Estimates for ideal, clean interfaces

Sb(0001)/rock salt-type KCl(110) stack | estimated r2SCAN+rVV10 (remark: this method failed a lab check: a work of adhesion's change between two substrates) | work of separation: 0.21 J/m²
tetragonal TiSb2(101)/α-Ti3AlC2(0001) interface | estimated r2SCAN+rVV10 | work of separation: 3.35 J/m²
Bi(0001)/CuAl2-type Ni2B(112) stack | estimated r2SCAN+rVV10 (remark: this method has passed no lab check, and failed one on pairs that react) | work of separation: 1.86 J/m²
Im-3m Fe(100) on Fd-3m YNi2(100) | estimated r2SCAN+rVV10 | work of separation: 3.45 J/m²
rock-salt KI(100)/orthorhombic ScAlO3(100) interface | estimated r2SCAN+rVV10 | work of separation: 0.65 J/m²
bcc W(100)/cubic ThN(111) interface | estimated r2SCAN+rVV10 | work of separation: 4.08 J/m²
cubic Mo3Si(111)/hexagonal Pt2B(10-10) interface | estimated r2SCAN+rVV10 | work of separation: 4.52 J/m²
α-Ga(111)/α-Pa(110) interface | estimated r2SCAN+rVV10 | work of separation: 2.73 J/m²
cubic Nb3Sn(100)/cubic ZnS(100) interface | estimated r2SCAN+rVV10 (remark: this method failed a lab check: work of separation) | work of separation: 2.5 J/m²
Ga(010)/orthorhombic perovskite-type CaTiO3(100) stack | estimated r2SCAN+rVV10 (remark: this method failed a lab check: a work of adhesion's change between two substrates) | work of separation: 0.83 J/m²
defect chalcopyrite ZnIn2Te4(100)/tetragonal InGaAs2(100) [zincblende (110)] interface | estimated r2SCAN+rVV10 | work of separation: 0.53 J/m²
P63/mcm Hf5Si3(10-10) on Fd-3m MgAl2O4(110) | estimated r2SCAN+rVV10 (remark: this method failed a lab check: work of separation) | work of separation: 2.2 J/m²
Fm-3m InTe(100) on P21/m MoTe2(001) | estimated r2SCAN+rVV10 | work of separation: 0.35 J/m²
Pnma ZrGe(110) on I41/a SrZnF4(001) | estimated r2SCAN+rVV10 (remark: this method failed a lab check: work of separation) | work of separation: 1.03 J/m²
Pd(111) on In2O3(0001) (corundum structure) | estimated r2SCAN+rVV10 (remark: this method failed a lab check: a work of adhesion's change between two substrates) | work of separation: 1.44 J/m²
fluorite-type PtIn2(111)/α-Ga(001) interface | estimated r2SCAN+rVV10 | work of separation: 1.59 J/m²
antiperovskite K3AuO(110)/cubic ScF3(110) interface | estimated r2SCAN+rVV10 | work of separation: 0.5 J/m²
tetragonal TaO2(110)/cubic ZrRu(100) interface | estimated r2SCAN+rVV10 | work of separation: 2.89 J/m²
tetragonal CdZnTe2(100) [zincblende (110)]/rhombohedral LaAlO3(11-20) interface | estimated r2SCAN+rVV10 | work of separation: 0.62 J/m²
L21 Co2FeAl(100)/tetragonal Si3Ge(110) [diamond structure (100)] interface | estimated r2SCAN+rVV10 (remark: this method failed a lab check: work of separation) | work of separation: 4.11 J/m²
orthorhombic LaOS(110)/rhombohedral GeTe(11-20) interface | estimated r2SCAN+rVV10 | work of separation: 0.7 J/m²
L12 Ni3Si(110)/cubic BaSe(100) interface | estimated r2SCAN+rVV10 (remark: this method failed a lab check: work of separation) | work of separation: 1.49 J/m²
orthorhombic Ta3N5(110)/α-SnWO4(010) interface | estimated r2SCAN+rVV10 | work of separation: 0.5 J/m²
L12 CuAu3(110)/rhombohedral BaNiF6(11-20) interface | estimated r2SCAN+rVV10 (remark: this method failed a lab check: work of separation) | work of separation: 1.17 J/m²